Predictions of a model fitted to DFT (not first-principles results):

When Pm-3m YPt3(110) on Imma Zn2SnO4(100) [spinel (110)] is calculated with ML-r2SCAN+rVV10 with HSE06 band edges (remark: this method failed a lab check), the hole barrier is 2.58 eV.
When CuS2O5 (space group C2/c) is calculated with ML-r2SCAN shifted to the HSE06 gap, the onset of direct absorption at 1 per μm is 3.10 eV.
When Zn$_2$InAl$_3$O$_8$ (space group R-3m, no. 166) (at 300 K) is calculated with ML-r²SCAN, the heat capacity weighted anharmonic linewidth percent of frequency is 1.02.
When SrFeGeO$_4$ (space group P4$_1$22, no. 91) is calculated with ML-r2SCAN+U, the elastic constant (C33) is 218 GPa.
We ran ML-r2SCAN+rVV10 shifted to the HSE06 gap on C$_{24}$H$_{22}$Cl$_2$CoN$_6$O$_2$ (space group P-1, no. 2) and found that its onset of direct absorption at 1 per μm is 4.00 eV.
We ran ML-r²SCAN on Sr$_6$Au$_5$Si (space group Immm, no. 71) and found that its states at Fermi level with spin-orbit coupling is 0.564 per eV per atom.
We ran ML-r²SCAN on Co$_4$Rh$_5$Ga (space group P4/mmm, no. 123) and found that its magnetisation is 1.115 T.
We ran ML-r2SCAN + spin-orbit coupling on Y$_6$Bi$_{17}$WO$_{36}$ (space group P1, no. 1) and found that its valence spin splitting coefficient α is 0.1667 eV Å.